A fitted model's guesses for known or invented materials (not first-principles results)

At the ML-r²SCAN with HSE06's shift level, amorphous Ta66Bi34 oxide (remark: a learned potential made the glass; this method failed a lab check) shows an estimated Tauc bandgap E_g of 4.20 eV. At the ML-r2SCAN level, tetragonal La2ScIn (No. 123) shows an estimated E_gap of 0.00 eV. According to ML-r2SCAN, a monoclinic Mg2WO5(10-1) slab (No. 15) has a surface energy per unit area of 0.95 J/m2. According to ML-HSE06, a monoclinic MgCuF4(10-1) slab (No. 14) (from the bulk band edges) has a VBM depth below vacuum of 9.47 eV.